Estimated by a model fitted to DFT

* hafnon, HfSiO4, P at a site normally held by Si adjacent to Be occupying one Si site: ML-predicted HSE06 complex binding energy, Be_Si(-2) + P_Si(-3) → Be_Si–P_Si(-5) -1.52 eV
* cubic ZnS, Sc_Zn-H_i pair: ML-estimated HSE06 (remark: shallow levels aren't counted) E(+2/0) − E_VBM 1.5 eV
* 4H-SiC (space group P63mc), complex of substitutional Al on the C sublattice and Ti on the Si site: ML-predicted HSE06 (remark: shallow levels aren't counted) transition level for +1/0 relative to the VBM 0.92 eV
* β-Si3N4, Ag atom at an interstitial site with charge +2: ML-r2SCAN migration barrier 0.15 eV
* bixbyite In2O3, nearest-neighbour configuration of an extra F atom between lattice sites and the Y-on-In substitution: estimated HSE06 (remark: shallow levels aren't counted) ε(0/-1) above the valence band maximum 0.98 eV
* h-BN (space group P63/mmc), Br at a site normally held by N with S substituting for N as its nearest neighbour: ML-HSE06 energy lowering upon pairing, Br_N(0) + S_N(0) → Br_N–S_N(0) 0.34 eV
* Si-I, single Si vacancy and Fe at an interstitial site side by side: ML-HSE06 (remark: shallow levels aren't counted) transition level above valence band (-1/-2) 1.1 eV
* zinc-blende GaAs (space group F-43m), nearest-neighbour pair of one Fe atom in an interstitial position and a single As atom replacing Ga: ML-estimated HSE06 binding energy (positive if they attract) (As_Ga(+1) + Fe_i(+1) → As_Ga–Fe_i(+2)) 0.07 eV
* tetragonal ZrO2, interstitial vanadium diffusion, 5+ charge state: estimated DFT (r2SCAN) migration barrier 2.38 eV
* wurtzite AlN, single I atom replacing N directly beside Sc substituting for Al: ML-estimated HSE06 energy released by the reaction I_N(+2) + Sc_Al(0) → I_N–Sc_Al(+2) 0.24 eV
* α-quartz SiO2, nearest-neighbour pair of a single Ca atom replacing Si and the P-on-Si substitution: estimated HSE06 (remark: shallow levels aren't counted) E(-1/-3) − E_VBM 7.46 eV
* HfO2 (space group Pca21), one O atom in an interstitial position and B on the Hf sublattice side by side: estimated HSE06 reaction energy gain for B_Hf(0) + O_i(+1) → B_Hf–O_i(+1) 2 eV
* CaF2 (space group Fm-3m), S_i in the -2 charge state, fluorite-type: ML-predicted r2SCAN hopping barrier for long-range diffusion 1.04 eV
* bixbyite Y2O3, Zn_Y-O_i pair: surrogate HSE06 binding energy (positive if they attract) (Zn_Y(-1) + O_i(-2) → Zn_Y–O_i(-3)) -0.34 eV
* Hf0.5Zr0.5O2 in hafnia's polar orthorhombic form, with Hf and Zr in alternate (001) planes, Al on Zr's site next to Li on Zr's site: estimated HSE06 (remark: shallow levels aren't counted) -1/-2 charge-state transition energy above the VBM 1.41 eV
* rutile GeO2, Pd interstitial carrying total charge +2: ML-estimated r2SCAN kinetic barrier to long-range diffusion 1.04 eV
* ZnO, Pt on interstitial sites carrying total charge +2, wurtzite: ML-predicted HSE06 activation energy for migration 1.24 eV
* zinc-blende GaP, Sr on Ga's site next to Te on P's site: surrogate HSE06 binding energy (positive if they attract) (Fermi level at the conduction band's bottom) 0.43 eV
* bixbyite Sc2O3, As on Sc's site next to Hf on Sc's site: ML-HSE06 pair binding energy for a Fermi level at the conduction band's bottom 0.7 eV
* ZrN (space group Fm-3m), Nb migration by the vacancy mechanism, rock-salt, on N's site, paired with a vacancy of N: surrogate r2SCAN rate-limiting migration barrier 4.01 eV
* zinc-blende InP, complex of substitutional Zr on the In site and an interstitial N atom at nearest-neighbour separation: surrogate HSE06 binding energy in the neutral charge state 1.37 eV
* 2H-WS2 (space group P63/mmc), Ta on W's site next to interstitial Mn: ML-HSE06 binding energy (positive if they attract) (Fermi level at the conduction band's bottom) 0.42 eV
* diamond, extra, interstitial chlorine atom beside strontium in place of one carbon atom: ML-predicted HSE06 binding energy (positive if they attract) (Sr_C(+1) + Cl_i(+1) → Sr_C–Cl_i(+2)) 2.24 eV
* Ga2O3, H on interstitial sites, q = -1, β-phase: ML-HSE06 kinetic barrier to long-range diffusion 0.91 eV